Estimates for ideal, clean interfaces

| Crystal | Functional | Remark | Result |
|---|---|---|---|
| hexagonal Re (101̄0) deposited on cubic MgPd (111) | estimated r2SCAN+rVV10 | - | separation work 3.29 J/m² |
| Pnma ZrPtGe(100) on F-43m BeTe(110) | estimated r2SCAN+rVV10 | this method failed a lab check: work of separation | separation work 1.79 J/m² |
| TiSi₂ (001) [Cmcm] deposited on tetragonal Ta₄N₅ (001) | estimated r2SCAN+rVV10 | - | separation work 2.05 J/m² |
| CoAl (110)/WSi₂ (101) | estimated r2SCAN+rVV10 | this method has passed no lab check, and failed one on pairs that react | ideal work of separation (W_sep) 4.18 J/m² |
| Pnma Co2Si(001) on P63/mmc Zr2InN(0001) | estimated r2SCAN+rVV10 | - | separation work 4.37 J/m² |
| Fm-3m LaMg3(110) on F-43m BN(110) | estimated r2SCAN+rVV10 | this method failed a lab check: work of separation | separation work 1.29 J/m² |
| tetragonal YPO₄ (110) deposited on zircon-type YVO₄ (110) | estimated r2SCAN+rVV10 | - | separation work 1.4 J/m² |
| I4/mcm Ta2Si(101) on P42/mnm V8N(110) | estimated r2SCAN+rVV10 | - | separation work 4.74 J/m² |
| I4/mcm Ni2B(211) on R-3m RbErO2(10-14) | estimated r2SCAN+rVV10 | this method failed a lab check: work of separation | separation work 1.35 J/m² |
| P4/mmm PdHg(101) on P63/mmc PdTe(10-10) | estimated r2SCAN+rVV10 | - | separation work 1.22 J/m² |
| Pnma Ca2Ge(100) on R-3c Fe2O3(0001) | estimated r2SCAN+rVV10 | - | separation work 3.15 J/m² |
| tetragonal HfSiS (001) deposited on cubic ZrB₁₂ (100) | estimated r2SCAN+rVV10 | - | separation work 0.77 J/m² |
| K (110)/Mo-ended MoB₂ (0001) | estimated r2SCAN+rVV10 | this method has passed no lab check, and failed one on pairs that react | ideal work of separation (W_sep) 1.09 J/m² |
| monoclinic Ir₄Si₅ (100) deposited on cubic Rb₂TeCl₆ (111) | estimated r2SCAN+rVV10 | this method failed a lab check: work of separation | separation work 0.48 J/m² |
| FeB-type ZrGe (001) deposited on cubic Ir (110) | estimated r2SCAN+rVV10 | - | separation work 4.17 J/m² |
| α-Ti₃AlC₂ (0001) deposited on hexagonal TaB₂ (0001) | estimated r2SCAN+rVV10 | - | separation work 7.22 J/m² |
| R-3m CdCN2(11-20) on R-3m Ba3As2O8(01-12) | estimated r2SCAN+rVV10 | - | separation work 1.04 J/m² |
| hexagonal TiSe (101̄0) deposited on tetragonal SrNb₄O₆ (001) | estimated r2SCAN+rVV10 | - | separation work 0.81 J/m² |
| orthorhombic Ti₆Ge₅ (110) deposited on tetragonal NbAs (001) | estimated r2SCAN+rVV10 | - | separation work 3.8 J/m² |
| Mg (0001)/LaAlO₃ (101̄4) | estimated r2SCAN+rVV10 | this method failed a lab check: a work of adhesion's change between two substrates | ideal work of separation (W_sep) 0.98 J/m² |
| R-3 CaSnO3(01-12) on Pm-3m KZnF3(110) | estimated r2SCAN+rVV10 | - | separation work 1.11 J/m² |
| Fm-3m ThSe(100) on R-3m KSmS2(0001) | estimated r2SCAN+rVV10 | this method failed a lab check: work of separation | separation work 0.16 J/m² |
| hexagonal Zr (0001) deposited on L12 NbIr₃ (100) | estimated r2SCAN+rVV10 | - | separation work 6.2 J/m² |
| Al (111)/Sr-ended SrZrO₃ (101) | estimated r2SCAN+rVV10 | this method failed a lab check: a work of adhesion's change between two substrates | ideal work of separation (W_sep) 1.18 J/m² |
| orthorhombic NiSi (001) deposited on B2 VTc (110) | estimated r2SCAN+rVV10 | - | separation work 4.22 J/m² |
| fcc Ni (110) deposited on orthorhombic GeS (001) | estimated r2SCAN+rVV10 | this method failed a lab check: work of separation | separation work 2.63 J/m² |
| rock-salt MgO (100) deposited on sodalite-type Ca₄Al₆O₁₃ (100) | estimated r2SCAN+rVV10 | - | separation work 0.78 J/m² |
| scheelite-type HfGeO₄ (001) deposited on cubic KCl (100) | estimated r2SCAN+rVV10 | - | separation work 0.32 J/m² |
| fcc Rh (100) deposited on cubic GaSb (100) | estimated r2SCAN+rVV10 | this method failed a lab check: work of separation | separation work 3.28 J/m² |
| zinc-blende ZnTe (110) deposited on antiperovskite Na₃OCl (100) | estimated r2SCAN+rVV10 | - | separation work 0.47 J/m² |
| tetragonal FePt (101) deposited on cubic BaSnO₃ (110) | estimated r2SCAN+rVV10 | this method failed a lab check: work of separation | separation work 1.72 J/m² |
| tetragonal InBi (001) deposited on orthorhombic IrGe (101) | estimated r2SCAN+rVV10 | - | separation work 1.2 J/m² |